At the ML-r²SCAN+rVV10 with HSE06 band edges level, Fm-3m LaTe(100)/C2/c ZnSiO3(010) (remark: this method failed a lab check) shows a Schottky barrier to the valence band of 4.82 eV.